# Properties predicted by machine learning (not simulated directly)

[ML-r²SCAN] amorphous Si33.6B1O58.9N6.5 (remark: a learned potential made the glass): DC dielectric constant = 4.13
[ML-r²SCAN] amorphous yttrium-hydrogen (52 at.% Y and 48 at.% H, 1.720 g/cm3) (remark: a learned potential made the glass): DC dielectric constant = 13.3
[ML-r²SCAN] amorphous In-Si-W-Ga-O (cation ratio In:Si:W:Ga = 61:27:8:4) (remark: a learned potential made the glass): DC dielectric constant = 12.1
[ML-r²SCAN] amorphous B-Sn-Ge-O (cation ratio B:Sn:Ge = 58:31:11) (remark: a learned potential made the glass): DC dielectric constant = 7.22